ML estimates for possibly hypothetical materials (not first-principles results):

[ML-r²SCAN+rVV10] Mg5VCl12 (C2/m): hydrostatic bulk modulus = 22 GPa
[ML-r²SCAN] TiV2Ni (P4mm): hydrostatic bulk modulus = 158 GPa
[ML-r²SCAN] ordered Cs0.5Na1.5ZnH4 (P-1): hydrostatic bulk modulus = 17 GPa
[ML-r²SCAN+U] Ca3Mg3FeCo3O12 (P-1): hydrostatic bulk modulus = 146 GPa
[ML-r²SCAN] InSi3Ge2As3 (C2/c): hydrostatic bulk modulus = 46 GPa
[ML-r²SCAN+rVV10] La4BiAs2Ag (P2/m): hydrostatic bulk modulus = 59 GPa
[ML-r²SCAN] Lu2Pd2Eu (P4/mbm): hydrostatic bulk modulus = 70 GPa
[ML-r²SCAN+rVV10] C10H16AuN3 (Cc): hydrostatic bulk modulus = 12 GPa